Calculated results with some random noise added

Within approximate HSE06, the nearest-neighbour pair of the S_O substitutional defect and the Ca-on-Hf substitution in monoclinic HfO2 (P21/c) (remark: Ca_Hf–S_O(+4) may not be converged) is found to have a charge transition level (+4/+2) below the conduction band minimum of 4.33 eV.
Within approximate HSE06, Ga occupying one Al site adjacent to C occupying one Al site in α-Al2O3 is found to have a binding energy (positive if they attract) (Fermi level at mid-gap) of 0.3 eV.